Machine-learning estimates, not calculations

1. Os(0001) on Nb2O5(100) (B-type pentoxide structure): ML-estimated r²SCAN+rVV10 (remark: this method failed a lab check: a work of adhesion's change between two substrates) interfacial work of separation 1.54 J/m^2